Estimates, from a fitted model

Columns: ML-estimated energy gap [electron-volts]; ML-estimated thermal conductivity [W/(m K)]; ML-estimated melting point [kelvins]; ML-estimated highest phonon frequency [cm⁻¹]; ML-estimated Young modulus [GPa]
SrDy<sub>2</sub>Te<sub>4</sub> 1.5, 1.14, 1698, 160, 53
Li<sub>2</sub>SbCoS<sub>3</sub> 1.6, 1.21, 1017, 420, 47.5
Sc6Fe6Si3P4O31 3.1, 2.62, 1596, 1100, 139
Se<sub>2.2</sub>Bi<sub>2</sub>S<sub>0.8</sub> 0.41, 0.92, 980, 210, 51
AgAs3PbS6 1.7, 0.62, 765, 380, 36.3
BaNi<sub>0.94</sub>Zn<sub>0.06</sub>O<sub>3</sub> 1.3, 2.45, 1558, 660, 94
Tl<sub>9</sub>NdTe<sub>6</sub> 0.46, 0.435, 973, 130, 38.6
BaHfS<sub>0.77</sub>Se<sub>2.23</sub> 1.6, 0.94, 1753, 330, 78
MgTeP<sub>2</sub>WO<sub>10</sub> 3.2, 2.20, 1151, 1200, 94
Mn<sub>0.75</sub>Fe<sub>0.25</sub>O<sub>2</sub>H<sub>2</sub> 3.3, 2.53, 877, 3200, 74
EuTl2Br4 2.6, 0.480, 749, 140, 21.2
CoF2.7Cl0.3 4.0, 1.98, 861, 700, 55
Sr2Ge6O11 3.9, 2.84, 1410, 850, 92
OPt(CN)<sub>4</sub> 4.5, 4.20, 507, 2800, 13.1
SrFe<sub>2</sub>N<sub>2</sub> 0.54, 6.1, 1738, 630, 153
CaTmFe2P3 0.18, 2.93, 1634, 390, 134